Predictions of a model fitted to DFT for possibly hypothetical materials (not simulated directly)

With ML-r2SCAN meta-GGA, we obtain for Al₂CuSn (space group P4/mmm, #123) a colour CIELAB (L*) of 92.
Calculations on Pt₂CaSr₂ (space group P4/mbm, #127) with ML-r2SCAN meta-GGA yield a colour CIELAB (L*) of 72.
With ML-r2SCAN+rVV10, we obtain for AgMg₃Te₅As₂N₃ (space group P6̄2m, #189) a colour CIELAB (L*) of 67.
Calculations on Ga₈Sc₄BaSi (space group P4mm, #99) with ML-r2SCAN meta-GGA yield a colour CIELAB (L*) of 79.
Calculations on Pd₂Ca₃P₃ (space group Cmcm, #63) with ML-r2SCAN meta-GGA yield a colour CIELAB (L*) of 67.
With ML-r2SCAN meta-GGA, we obtain for Zn₉Al₂Ca₃ (space group C2/m, #12) a colour CIELAB (L*) of 85.
Calculations on ordered Ag₃As₀.₅Sb₀.₅ (space group P6̄m2, #187) with ML-r2SCAN meta-GGA yield a colour CIELAB (L*) of 82.
With ML-r2SCAN meta-GGA, we obtain for Pd₃AgCa₂Ba₂ (space group P6̄m2, #187) a colour CIELAB (L*) of 72.
Calculations on YScN₃ (space group I2₁3, #199) with ML-r2SCAN meta-GGA yield a colour CIELAB (L*) of 64.
Calculations on Hf2Ti6PdPt3 (space group P-3m1) with ML-r2SCAN meta-GGA yield a colour CIELAB (L*) of 81.
Calculations on Al₇Au₂Mg₃ (space group R3̄m, #166) with ML-r2SCAN meta-GGA yield a colour CIELAB (L*) of 90.
Calculations on SnRh₉P₂ (space group P4/mmm, #123) with ML-r2SCAN meta-GGA yield a colour CIELAB (L*) of 84.
Calculations on InRu₂La₄ (space group P6₃/mmc, #194) with ML-r2SCAN meta-GGA yield a colour CIELAB (L*) of 79.
With ML-r2SCAN meta-GGA, we obtain for Pd₇Mg₄Sb₆ (space group Im3̄m, #229) a colour CIELAB (L*) of 80.
With ML-r2SCAN+rVV10, we obtain for Al2NiZn (space group R3m) a colour CIELAB (L*) of 81.
Calculations on Cu₂ScSrSi₂ (space group P3̄m1, #164) with ML-r2SCAN meta-GGA yield a colour CIELAB (L*) of 75.